Machine-learning estimates, not calculations

rhombohedral B6P(10-11) on cubic LaP(100) / surrogate r2SCAN+rVV10 / interfacial work of separation: 1.59 J/m²
TiN(001) on top of MoO3(100) / surrogate r2SCAN+rVV10 (remark: this method failed a lab check: a work of adhesion's change between two substrates) / interfacial work of separation: 1.47 J/m²